Machine-learning estimates, not calculations

compound; case; method; migration enthalpy [eV]
ZrO2; Te_O–V_O complex carrying total charge +2, tetragonal; ML-predicted r2SCAN; 2.28